Task: estimate the ML-r2SCAN, against HSE06's band edges result for an interstitial aluminum atom in Y3Ga5O12 garnet.
Answer: depth of the defect's deepest level from the nearer band edge 1.3 eV

Q: What does ML-r2SCAN, against HSE06's band edges give for interstitial H in AgCuGaScTe4 (I-4)?
A: The depth of the defect's deepest level from the nearer band edge is 0.7 eV.